Crystal  Symmetry  Case  Theory  Remark  E_vac − E_VBM [eV]
HgAl2Te4  I-42m  (110) surface, from the bulk band edges  ML-r²SCAN+rVV10  -  5.61
NdMnN2  Pmmn  (012) surface, from the bulk band edges  ML-HSE06  4f levels left out  4.10
CrO11SbSr4TeTi2  P-1, triclinic  (001) surface plane, from the bulk band edges  ML-r2SCAN  -  4.10
AlCuGeS4  I-4, tetragonal  (210) surface plane, from the bulk band edges  ML-HSE06  -  6.79
Ba2HfMgSe5  Cmc21, orthorhombic  (010) surface plane, from the bulk band edges  ML-r²SCAN+rVV10  -  6.14
BeO4Sr3  Pnma, orthorhombic  (101) surface plane, from the bulk band edges  ML-r2SCAN  -  4.12
OS3Sr4  Pmn21, orthorhombic  (120) surface plane, from the bulk band edges  ML-r2SCAN  -  4.32
K2O15Si6Sn  P-1, triclinic  (001) surface plane, from the bulk band edges  ML-r2SCAN  -  7.19
Ag2O2Te  P21/m, monoclinic  (001) surface plane, from the bulk band edges  ML-r2SCAN  -  5.05
Br2H2Hf2SSe  P63/mmc, hexagonal  (10-13) surface plane, from the bulk band edges  ML-r²SCAN+rVV10  -  6.10
Ba2Cl6Ni  Pca21, orthorhombic  (210) surface plane, from the bulk band edges  ML-HSE06  -  7.80
Cu3La3P4  I-43d, cubic  (100) surface plane, from the bulk band edges  ML-HSE06  -  3.59
TiO2(N2O4)  P-1  (112) surface, from the bulk band edges  ML-r²SCAN+U  -  7.96
Ca2Ge3O8  C2/m, monoclinic  (100) surface plane, from the bulk band edges  ML-r2SCAN  -  3.46
Mg11Zn8Ni16PbO36  Fmm2  (101) surface, from the bulk band edges  ML-r2SCAN  -  4.30
K2TiTeS2  Cmcm  (131) surface, from the bulk band edges  ML-r2SCAN  -  4.48